* P-3m1 CaI2(0001)/Fm-3m LiF(100) heterojunction: ML-r2SCAN+rVV10 with HSE06 band edges valence offset (film less substrate) 2.8 eV
* I4/mmm Ba2ZrO4(001) on R-3m NaRhO2(0001): ML-r2SCAN+rVV10 with HSE06 band edges valence offset (film less substrate) -1.4 eV
* P-4m2 CdZnTe2(100) [zincblende (110)]/Fd-3m ZnCr2O4(100) heterojunction: ML-r2SCAN+rVV10 with HSE06 band edges valence offset (film less substrate) 1.8 eV
* P2/c ScTaO4(110)/F-43m GaAs(111)B heterojunction, lattice match 3: ML-r2SCAN+rVV10 with HSE06 band edges valence offset (film less substrate) -4.0 eV
* Cmc21 Rb2S3(100)/Fm-3m Rb2Te(110) heterojunction: ML-r2SCAN+rVV10 with HSE06 band edges valence offset (film less substrate) -0.2 eV
* Fm-3m K2SiF6(111)/F-43m InP(110) heterojunction: ML-r2SCAN+rVV10 with HSE06 band edges valence offset (film less substrate) -4.8 eV
* Fm-3m CaTe(100)/I41/amd CaCrO4(100) heterojunction: ML-r2SCAN+rVV10 with HSE06 band edges valence offset (film less substrate) 3.5 eV
* P21/c ZrO2(111)/P42/mnm MnO2(110) heterojunction: ML-r2SCAN+rVV10 with HSE06 band edges valence offset (film less substrate) -0.2 eV